These calculated values have been blurred a little, so none is exact

When hafnium-site tungsten neighboring hafnium-site tin in m-HfO2 is calculated with approximate hybrid DFT (HSE06), the binding energy (positive if they attract) (Sn_Hf(0) + W_Hf(0) → Sn_Hf–W_Hf(0)) is 0.16 eV.

We ran approximate hybrid DFT (HSE06) on a hydrogen interstitial defect neighboring aluminum-site germanium in α-Al2O3 (R-3c, rhombohedral) and found that its binding energy (positive if they attract) (Fermi level at the valence band's top) is -0.36 eV.

When a fluorine interstitial defect neighboring silicon-site beryllium in 4H-SiC is calculated with approximate hybrid DFT (HSE06) (remark: Be_Si–F_i can rearrange into a lower defect), the binding energy (positive if they attract) (Be_Si(-1) + F_i(+1) → Be_Si–F_i(0)) is 2.71 eV.

When aluminum-site zirconium neighboring aluminum-site boron in wurtzite AlN (P6_3mc, hexagonal) is calculated with approximate hybrid DFT (HSE06), the binding energy (positive if they attract) (B_Al(0) + Zr_Al(0) → B_Al–Zr_Al(0)) is 0.44 eV.